Calculated results with some random noise added

| crystal | system | theory | remark | binding energy (positive if they attract) (v_In(-3) + v_P(+1) → v_In–v_P(-2)) [eV] |
|---|---|---|---|---|
| InP | Va_P-Va_In | approximate HSE06 | v_In can rearrange into a lower defect | 2.1 |